Learned estimates of DFT results for possibly hypothetical materials:

Task: estimate the ML-r²SCAN+rVV10 result for the (40-41) surface of V6MoSe14 [R3].
Answer: surface energy 0.4 J/m2

Task: estimate the ML-HSE06 with spin–orbit coupling result for CdS<sub>0.5</sub>Se<sub>0.5</sub>/AlAs<sub>0.875</sub>P<sub>0.125</sub>, pseudomorphic on GaSb(110) (remark: this method failed a lab check).
Answer: electron barrier from the first layer into the second 0.6 eV

Q: What does ML-r²SCAN+rVV10 with HSE06 band edges give for Pr on Ag's site in Ag2CdGeTe2Se2 [C2] (remark: further charges may be stable; 4f levels left out)?
A: The transition level above valence band (+1/0) is 0.7 eV.

Q: What does ML-DFT-HSE06 give for Ba8In3Cu2Ir3N5 [R-3m]?
A: The predicted band gap is 0.0 eV.

Task: estimate the ML-DFT-r2SCAN result for the (1 1 6) surface of tetragonal Ir<sub>2</sub>Ti<sub>15</sub>WZn<sub>6</sub> [I4/mmm, No. 139].
Answer: work function 4.0 eV

Task: estimate the ML model of a dielectric-dependent hybrid with spin–orbit coupling result for SrHfO<sub>3</sub>/NaSbO<sub>3</sub>, pseudomorphic on Ba<sub>0.5</sub>Pb<sub>0.5</sub>TiO<sub>3</sub>(001) (remark: this method failed a lab check).
Answer: electron barrier from the first layer into the second -3.7 eV

Task: estimate the ML-r²SCAN+rVV10 result for 1L-WSi<sub>2</sub>N<sub>4</sub> contacted by NbSe<sub>2</sub>.
Answer: unrelaxed work of separation 0.3 J/m²

Q: What does ML-r²SCAN+rVV10 with HSE06 band edges give for the Ta<sub>5</sub>N<sub>6</sub>(10-10)/InSe(0001) [P-6m2] interface (remark: this method failed a lab check)?
A: The electron barrier is 0.5 eV.

Q: What does ML-DFT-PBEsol give for tetragonal Hf<sub>14</sub>Mo<sub>6</sub>N<sub>14</sub>Ni<sub>9</sub> [I4/mmm, No. 139]?
A: The energy of formation is -1.3 eV/atom.

Q: What does ML-r²SCAN+rVV10 give for a Ce(001) coating on GeO<sub>2</sub>(110) (rutile type) (remark: this method failed a lab check)?
A: The work of separation is 3.1 J/m².

Q: What does ML-DFT-r2SCAN give for rhombohedral MnMo<sub>2</sub>N<sub>8</sub>Pr<sub>3</sub> [R3m, No. 160]?
A: The phonon-limited resistivity at 300 K is 153 μΩ cm.

Task: estimate the ML-r²SCAN+rVV10 with HSE06 band edges result for Ca<sub>2</sub>PI(0001)/CuGaS<sub>2</sub>(110).
Answer: valence offset (film less substrate) 0.0 eV

Q: What does an ML model of a dielectric-dependent hybrid with spin–orbit coupling give for Ca<sub>0.5</sub>Pb<sub>0.5</sub>Zr<sub>0.5</sub>Sn<sub>0.5</sub>O<sub>3</sub>/SrHfO<sub>3</sub>, pseudomorphic on LaGaO<sub>3</sub>(001) (remark: this method failed a lab check)?
A: The electron barrier from the first layer into the second is 0.6 eV.

Q: What does ML-DFT-r2SCAN give for trigonal CHf<sub>5</sub>MgN<sub>4</sub> [P-3m1, No. 164]?
A: The phonon-limited resistivity at 300 K is 34 μΩ cm.

Q: What does ML-r²SCAN+rVV10 with HSE06 band edges give for the LaSe(100)/hexagonal Si<sub>3</sub>N<sub>4</sub>(0001) interface (remark: this method failed a lab check)?
A: The electron barrier is 3.5 eV.

Task: estimate the ML-DFT-r2SCAN result for the (2 1 0) surface of cubic BeCo<sub>2</sub>La [Fm-3m, No. 225].
Answer: work function 2.8 eV

Q: What does ML-r²SCAN+rVV10 with HSE06 band edges give for the Hf<sub>5</sub>Te<sub>4</sub>(110)/CdSnAs<sub>2</sub>(110) interface (remark: this method failed a lab check)?
A: The electron barrier is -0.3 eV.

Q: What does ML-DFT-PBEsol give for rhombohedral Sc<sub>3</sub>Se<sub>2</sub> [R-3m, No. 166]?
A: The predicted band gap is 0.0 eV.

Task: estimate the ML-DFT-HSE06 result for a gallium self-interstitial in tetragonal silver gallium diselenide [I-42d, No. 122] (remark: further charges may be stable).
Answer: transition level above valence band (+1/0) 1.4 eV

Q: What does ML-r²SCAN+rVV10 with HSE06 band edges give for Pm-3n Cr3Si(110) on Pnma NdGaO3(001) (remark: this method failed a lab check; 4f levels left out)?
A: The electron barrier is 2.0 eV.

Task: estimate the ML-r²SCAN+rVV10 result for a CuGaTe<sub>2</sub>(110)/monoclinic BiVO<sub>4</sub>(110) stack (remark: this method failed a lab check).
Answer: work of separation 0.4 J/m²

Q: What does ML-DFT-r2SCAN give for the (10-11) surface of Au2Zn3 [P63/mmc]?
A: The work function is 4.4 eV.

Q: What does an ML model of a learned potential give for a-Si$_{0.84}$Y$_{0.09}$Mg$_{0.04}$Al$_{0.03}$O$_{x}$N$_{y}$ (N/(N+O) = 0.23)?
A: The density is 2.8 g/cm³.

Task: estimate the ML-DFT-r2SCAN result for the (0 1 0) surface of orthorhombic Au<sub>2</sub>Mg<sub>2</sub>PdY<sub>3</sub>Zn [Amm2, No. 38].
Answer: surface energy 1.2 J/m2